Estimates, from a fitted model

# ML-estimated fundamental gap [eV]; ML-estimated thermal conductivity [W m⁻¹ K⁻¹]
KHgAs0.97P0.03: 0.16 1.26
CsFeSe2: 0.99 1.90
Al0.85Ga0.15N: 5.46 23.6
Na3CoB6C6: 1.36 17.4
C9H7ClP2O2: 2.78 2.36
VO5: 2.04 3.00
Be2Zn2In2O7: 3.54 9.6
Sm0.95Gd0.05NbO4: 4.86 2.81
V2GaBiO8: 2.36 1.94
Sr0.85La0.15Ti0.9Fe0.1O3: 2.65 2.35
TmV(TeO4)2: 2.58 1.41
Li3GdSb2: 0.60 2.23
Rb2AgICl2: 3.54 0.386
CuI4O11: 2.49 1.55
KSnI0.09Br2.91 (Pm-3m): 1.95 0.51
CrO9I3N3 (P-1, triclinic): 2.49 1.50